Estimated by a model fitted to DFT

* alpha-quartz SiO2, Cu_i–Be_i: surrogate DFT-HSE06 complex binding energy (positive = bound) for Be_i^0 + Cu_i^- -> (Be_i-Cu_i)^- 0.76 eV
* 4H-SiC, F_C–B_Si: estimated DFT-HSE06 complex binding energy (positive = bound) for neutral defects 4.21 eV
* β-Si3N4 [P6_3/m, #176], P_Si–Na_Si: ML-estimated DFT-HSE06 complex binding energy (positive = bound) for Na_Si^3- + P_Si^+ -> (Na_Si-P_Si)^2- 2.2 eV
* c-In2O3, Zn_In–Mn_In: ML-DFT-HSE06 complex binding energy (positive = bound) for Mn_In^+ + Zn_In^0 -> (Mn_In-Zn_In)^+ 0.76 eV